The numbers that follow are not calculations or measurements: all are machine-learned estimates of what the specified method would give. Some random noise has been added.

The ML-predicted HSE06 result for the neutral-state binding energy of silicon with a substitutional W atom sitting right next to a single Ta interstitial is 2.3 eV.
For the full dissociation energy (cost of separating the cluster into a vacancy and individual dopants, all neutral) for the C3GaV complex in Si (Fd-3m), the ML-predicted HSE06 value is 3.0 eV.
In the case of a vacancy decorated with four B on adjacent substitutional sites in Si, the vacancy-dopant cluster binding energy (amount by which the neutral cluster lies below all its isolated neutral parts) from ML-predicted HSE06 is about 2.6 eV.
For Nb on a host lattice site adjacent to substitutional Pd in Ge (Fd-3m), the binding energy (separated minus paired, all defects neutral) at the ML-predicted HSE06 level of theory is about 1.7 eV.
Result for the first-neighbour pair formed by a single C atom replacing Ge and the Si_O substitutional defect in rutile GeO2, ML-predicted HSE06 level, binding energy (cost of moving the two defects far apart, all species neutral): 2.8 eV.
At the ML-predicted r2SCAN level, the relaxed adhesion energy (work per area to split the interface, minimized over which surface keeps the impurity) for Pb(111) on V-ended 211 MAX-type V2AlC(0001) with 9.6e14 H atoms per square centimetre between them (remark: not checked against measurements) is 0.9 J/m2.
Method: ML-predicted HSE06; property: incremental binding energy (separate cluster and interstitial minus the combined complex, all neutral); structure: interstitial Mo trapped by the vacancy-dopant cluster Te2V in Ge; value: 2.2 eV.
Property: relaxed separation work (lower of the values for leaving the impurity on the film or on the substrate); system: an overlayer of Rh(111) on CaCO3(10-14) (calcite structure) with 1.1e15 atoms/cm² of C at the buried interface (remark: this method failed a lab check: a work of adhesion's change between two substrates); ML-predicted r2SCAN+rVV10 value: about 0.38 J/m2.
ML-predicted r2SCAN segregation energy (final minus initial energy as the dopant leaves the semiconductor interior for the best interface site) for the Ti_i defect at the Mo/Si(110) interface (remark: an idealized interface): -2.5 eV.
The value we adopt for the ML-predicted HSE06 pair dissociation energy (energy needed to split the neutral pair into isolated neutral defects) of the W_Ge substitutional defect immediately neighbouring the Zn-on-Ge substitution in germanium is 0.4 eV.
Here the binding energy (drop in energy from two distant neutral defects to one neutral pair) for GaP (F-43m) with an interstitial F atom sitting right next to the Sr_Ga substitutional defect is given by ML-predicted HSE06 as 1.3 eV.
ML-predicted HSE06 neutral-pair binding energy for the first-neighbour pair formed by Cd substituting for W and a single Ru atom replacing W in bulk 2H-WSe2: about 1.0 eV.
Within the ML-predicted r2SCAN approximation, the relaxed work of separation for the interface between Pt(111) and pseudobrookite-type Ta3N5(110) containing an amount of F equivalent to 0.56 ML (remark: not checked against measurements) takes the value about 0.63 J/m².
Method: ML-predicted HSE06; property: defect-defect binding energy; structure: the first-neighbour pair formed by interstitial S and the Ni_Ga substitutional defect in zinc-blende GaP (remark: all defects neutral); value: 0.9 eV.
